Estimated by a model fitted to DFT

Calculations on Mo on C's site next to Pd on Si's site in 4H-SiC with ML-predicted HSE06 yield a pair binding energy (Mo_C(0) + Pd_Si(-1) → Mo_C–Pd_Si(-1)) of 1.93 eV.